Machine-learning estimates, not calculations

Q: What does estimated r2SCAN+rVV10 give for a film of rhombohedral MoB2(10-14) on hexagonal Ti2AlC(0001)?
A: The work of separation W_sep is 4.91 J m-2.